Estimated by a model fitted to DFT

Within ML-predicted r2SCAN+rVV10, the rhombohedral NaLuS2 (10-14)/cubic NaCl (100) interface is found to have a work of separation (WoS) of 0.77 J/m2. an Ag (111)/CaMoO4 (001) (scheelite structure) stack was studied in ML-predicted r2SCAN+rVV10 (remark: this method failed a lab check: a work of adhesion's change between two substrates), where its interfacial cleavage energy equals 0.5 J/m2. the body-centered cubic Li (100)/orthorhombic ZrGe2 (010) interface was studied in ML-predicted r2SCAN+rVV10, where its work of separation (WoS) equals 2.4 J/m2. Within ML-predicted r2SCAN+rVV10, the rhombohedral Ni3C (10-14)/hexagonal Zr5Ge3 (10-10) interface is found to have a work of separation (WoS) of 4.43 J/m2. the A15 Nb3Au (100)/cubic PtP2 (100) interface was studied in ML-predicted r2SCAN+rVV10 (remark: this method failed a lab check: work of separation), where its work of separation (WoS) equals 3.27 J/m2. Within ML-predicted r2SCAN+rVV10, the cubic FeNi3 (110)/orthorhombic CdP2 (010) interface (remark: this method failed a lab check: work of separation) is found to have a work of separation (WoS) of 2.34 J/m2. the orthorhombic Rb2P3 (111)/cubic ZrO2 (111) interface was studied in ML-predicted r2SCAN+rVV10, where its work of separation (WoS) equals 0.57 J/m2. Within ML-predicted r2SCAN+rVV10, the hexagonal Pt2Si3 (10-10)/cubic AlAs (100) interface (remark: this method failed a lab check: work of separation) is found to have a work of separation (WoS) of 1.34 J/m2. the rhombohedral ZnSnF6 (01-12)/HfO2 (011) [Pbca] interface was studied in ML-predicted r2SCAN+rVV10, where its work of separation (WoS) equals 0.9 J/m2. the trigonal CaIr2P2 (10-10)/SnSe (100) [Pnma] interface was studied in ML-predicted r2SCAN+rVV10, where its work of separation (WoS) equals 1.09 J/m2. the orthorhombic ZrSi (001)/monoclinic MoTe2 (001) interface was studied in ML-predicted r2SCAN+rVV10, where its work of separation (WoS) equals 0.98 J/m2. the bcc Cs (110)/cubic BaZrO3 (110) interface was studied in ML-predicted r2SCAN+rVV10 (remark: this method failed a lab check: work of separation), where its work of separation (WoS) equals 0.44 J/m2. Within ML-predicted r2SCAN+rVV10, P6/mmm NbAu2(10-10) on Pbcn AlTaO4(010) (remark: this method failed a lab check: work of separation) is found to have a work of separation (WoS) of 2.53 J/m2. the cubic V3Ge (100)/cubic RbCl (100) interface was studied in ML-predicted r2SCAN+rVV10 (remark: this method failed a lab check: work of separation), where its work of separation (WoS) equals 0.89 J/m2. the 3C-Ag (111)/tetragonal Nb4O5 (100) interface was studied in ML-predicted r2SCAN+rVV10, where its work of separation (WoS) equals 2.22 J/m2. the C49 ZrSi2 (010)/cubic MgSe2 (110) interface was studied in ML-predicted r2SCAN+rVV10 (remark: this method failed a lab check: work of separation), where its work of separation (WoS) equals 2.44 J/m2. Fd-3m HfW2(111) on Pa-3 RuTe2(111) was studied in ML-predicted r2SCAN+rVV10 (remark: this method failed a lab check: work of separation), where its work of separation (WoS) equals 3.77 J/m2. Within ML-predicted r2SCAN+rVV10, a Ce (111)/MgGa2O4 (001) (spinel structure) stack (remark: this method failed a lab check: a work of adhesion's change between two substrates) is found to have an interfacial cleavage energy of 1.56 J/m2. La(001) on ZnF2(110) (rutile structure) was studied in ML-predicted r2SCAN+rVV10 (remark: this method failed a lab check: a work of adhesion's change between two substrates), where its interfacial cleavage energy equals 2.3 J/m2. Within ML-predicted r2SCAN+rVV10, the body-centered cubic K (100)/CaF2-type NiSi2 (110) interface is found to have a work of separation (WoS) of 1.1 J/m2. Within ML-predicted r2SCAN+rVV10, Fm-3m ZrC(100) on I4/mcm Hf2Ge(211) is found to have a work of separation (WoS) of 2.42 J/m2. Within ML-predicted r2SCAN+rVV10, the C49 ZrSi2 (021)/rhombohedral RbTbSe2 (0001) interface (remark: this method failed a lab check: work of separation) is found to have a work of separation (WoS) of 0.37 J/m2. a Hf (0001)/TaSi2 (11−21) (C40 structure) stack was studied in ML-predicted r2SCAN+rVV10 (remark: this method has passed no lab check, and failed one on pairs that react), where its interfacial cleavage energy equals 4.46 J/m2. the tetragonal CoPt (100)/orthorhombic PdSe2 (001) interface was studied in ML-predicted r2SCAN+rVV10 (remark: this method failed a lab check: work of separation), where its work of separation (WoS) equals 1.93 J/m2. Within ML-predicted r2SCAN+rVV10, the body-centered cubic Mo (100)/cubic PbSe (111) interface (remark: this method failed a lab check: work of separation) is found to have a work of separation (WoS) of 2.77 J/m2. the rhombohedral Ni3C (10-14)/B2 SmRh (100) interface was studied in ML-predicted r2SCAN+rVV10, where its work of separation (WoS) equals 4.15 J/m2. Within ML-predicted r2SCAN+rVV10, the cubic NiAl (110)/monoclinic MgWO4 (110) interface (remark: this method failed a lab check: work of separation) is found to have a work of separation (WoS) of 1.01 J/m2. Within ML-predicted r2SCAN+rVV10, the cubic LaRh2 (100)/cubic LaZn (110) interface is found to have a work of separation (WoS) of 2.8 J/m2. the monoclinic TaSe3 (10-1)/hexagonal Ti2AlC (0001) interface was studied in ML-predicted r2SCAN+rVV10, where its work of separation (WoS) equals 2.71 J/m2. Within ML-predicted r2SCAN+rVV10, the cubic Ta3Al2C (100)/C11b TaNi2 (112) interface is found to have a work of separation (WoS) of 5.24 J/m2. P-6m2 NbN(10-10) on P4/mmm FePt(101) was studied in ML-predicted r2SCAN+rVV10, where its work of separation (WoS) equals 1.96 J/m2. the rhombohedral ZnSnF6 (01-12)/rhombohedral MgPdF6 (0001) interface was studied in ML-predicted r2SCAN+rVV10, where its work of separation (WoS) equals 0.13 J/m2.